| Crystal | Method | Remark | n-type barrier height [eV] |
|---|---|---|---|
| AlB2-type yttrium disilicide (10-10) on top of InGaN2(010) [wurtzite (10-10)] | ML-r2SCAN+rVV10 with HSE06 band edges | this method failed a lab check | -0.14 |
| titanium disilicide (010) (Cmcm) on top of Cd2GeAs4(100) | ML-r2SCAN+rVV10 with HSE06 band edges | this method failed a lab check | 0.53 |
| cubic tantalum nitride (100) on top of magnesium bismuthate (100) | ML-r2SCAN+rVV10 with HSE06 band edges | this method failed a lab check | -0.89 |
| Cmcm TiSi2(010) on Fm-3m SrO(100), fit 2 | ML-r2SCAN+rVV10 with HSE06 band edges | this method failed a lab check | 0.90 |
| TbHg(110) on top of neodymium oxysulfide (0001) | ML-r2SCAN+rVV10 with HSE06 band edges | this method failed a lab check; 4f levels left out | 0.62 |
| P21/m Pt6Si5(001) on Pm-3m BaSnO3(100) | ML-r2SCAN+rVV10 with HSE06 band edges | this method failed a lab check | -0.39 |
| tantalum(100) on top of terbium oxytelluride (103) | ML-r2SCAN+rVV10 with HSE06 band edges | this method failed a lab check; 4f levels left out | 0.21 |
| tungsten diboride (0001) on top of beryllium sulfide (110) | ML-r2SCAN+rVV10 with HSE06 band edges | this method failed a lab check | 1.33 |